Estimates, from a fitted model

compound | ML-estimated high-frequency dielectric constant
PrHg2Br5 is 4.4
Cr2PbO4 is 5.5
AlBrCl6 is 3.1
Hg0.02Zn0.98S is 5.2
Ge2Sb2Te4O is 29
Cr2PtSe4 is 15
Ga0.448Al0.192In0.13B0.23N is 4.8
HgSnSrTe4 is 10
CuO3 is 6.4
Be0.3Hg0.7S is 7.0
Sr3N2 is 6.0
Rb0.7Cs0.3F (Fm-3m) is 2.1
Fe5VO8 is 5.8
MnBi0.12As1.88S4 is 8
ordered CaSn0.5Ge0.5N2 is 5.1
AlCoRhSe4 (Fd-3m, No. 227) is 13